According to ML-DFT-r2SCAN, MgCd3S4 in Pmn21 has an electron effective mass m* of 0.211 m0.
According to ML-HSE06 on a learned potential's paths, Zn diffusing interstitially in Zn4SeTe3 in P-43m (ion charge: 2, path: the easiest) has a migration barrier of 0.52 eV.
At the ML-r²SCAN with HSE06 band edges level, an As-on-Mg antisite defect (AsMg) in Fe2MgAs2 in P4_2/nmc (remark: further charges may be stable) shows an acceptor level (0/−) above E_v of 0.55 eV.
According to ML-DFT-r2SCAN, Pt3Pd on amorphous ZrO2 (remark: a learned potential made the glass; this method failed a lab check) has a metal gate effective work function of 5.08 eV.
According to ML-DFT-r2SCAN, Sr on GaSb(110) has an interfacial energy per unit area (γ_int) of -2.56 J/m^2.
According to ML-r²SCAN, quasi-harmonic to first order, Bi3In2Ti10Sc3N5 in I4/mcm has a mean linear thermal expansion coefficient at 300 K from r2SCAN of 9.6 ppm/°C.
According to ML-DFT-r2SCAN, Zn3Tl2Al2Ti4Sc4 in Pmmn has a compression modulus of 90 GPa.
At the ML-r²SCAN+rVV10 with HSE06 band edges level, Sb substituting for S (SbS) in zirconium trisulfide in Cmcm (remark: further charges may be stable) shows a donor level (+/0) above E_v of 0.98 eV.
At the ML-r²SCAN with hybrid band edges level, a-Al0.8Ta0.2O1.7/Ge7Sn (remark: a learned potential made the glass; this method failed a lab check) shows a ΔE_c (Al0.8Ta0.2O1.7 relative to Ge7Sn) of 2.98 eV.
At the ML-r²SCAN with HSE06 band edges level, the Mg2La/InAs(110) metal-semiconductor junction (remark: this method failed a lab check) shows an electron Schottky barrier of -0.55 eV.
At the ML-DFT-r2SCAN level, CaZrN2 in Pmmn shows a m_h* of 0.57 m0.
According to ML-r²SCAN and r²SCAN+rVV10, Be2HgS3 in P-3m1 has a static k value of 12.2.